Estimates for ideal, clean interfaces

Crystal  Functional  Remark  Ideal work of separation [J/m^2]
P4/mmm CoPt(100) on top of F-43m BP(100)  surrogate r2SCAN+rVV10  this method failed a lab check: work of separation  4.05
Fm-3m HfN(100) on top of I4/mmm OsAl2(110)  surrogate r2SCAN+rVV10  this method failed a lab check: work of separation  2.83
I4/mmm Gd2BiO2(103) on top of Fm-3m PtIn2(111)  surrogate r2SCAN+rVV10  -  0.96
Cmcm HfSi2(010) on P63/mmc Lu(10-10)  surrogate r2SCAN+rVV10  -  3.52
Pm-3m VIr3(100) on top of P63/mmc Ru(10-10)  surrogate r2SCAN+rVV10  -  5.99
Cmmm BiTi8O7(010) on top of I-4 ZnGa2S4(100)  surrogate r2SCAN+rVV10  this method failed a lab check: work of separation  0.83
Fddd TiGe2(010) on top of R-3 ZnGeO3(0001)  surrogate r2SCAN+rVV10  this method failed a lab check: work of separation  1.01
Pn-3m Cu2O(110) on F-43m CdSe(110)  surrogate r2SCAN+rVV10  -  1.17
R-3c AlF3(0001) on Pnma SnSe(100)  surrogate r2SCAN+rVV10  -  0.21
F-43m GaSb(110) on top of P63/mmc Na3P(0001)  surrogate r2SCAN+rVV10  -  0.39
Pm-3m NbRh3(110) on top of Pnma Sb2Se3(101)  surrogate r2SCAN+rVV10  this method failed a lab check: work of separation  2.61
Cmc21 Rb2Se3(010) on top of P4/nmm AgLaOS(001)  surrogate r2SCAN+rVV10  -  0.97
Pa-3 MgTe2(110) on Fm-3m TbN(100)  surrogate r2SCAN+rVV10  -  0.68
P6/mmm ZrB2(10-11) on top of I4/mcm Ta2Ni(110)  surrogate r2SCAN+rVV10  -  4.95
P63/mmc NbSe2(0001) on Fm-3m Cs2PtCl6(111)  surrogate r2SCAN+rVV10  this method failed a lab check: work of separation  0.25
C2/m TiO(001) on top of P-3m1 CaMg2Bi2(0001)  surrogate r2SCAN+rVV10  this method failed a lab check: work of separation  1.2